- SrGeAs2 (#15): ML-HSE06+D3 estimated band gap 1.14 eV
- Ga8TiGe7O28 (#8): ML-DD-RSH-CAM with spin-orbit coupling estimated band gap 6.30 eV
- USnTe (#129): ML-hybrid DFT (HSE06) estimated band gap 0.00 eV
- Sr4ZnAs3 (#13): ML-hybrid DFT (HSE06) estimated band gap 0.18 eV
- TmAuP (#194): ML-hybrid DFT (HSE06) (remark: 4f levels left out) estimated band gap 0.00 eV
- KCuS5 (#72): ML-hybrid DFT (HSE06) estimated band gap 2.38 eV
- CuCoTeO6 (#7): ML-hybrid DFT (HSE06) estimated band gap 1.89 eV
- Hg3PuO2Br6 (#65): ML-hybrid DFT (HSE06) estimated band gap 1.89 eV